CrCuH4 in Cmmm, No. 65 by ML-PBEsol+U -> reflectance below the gap 0.302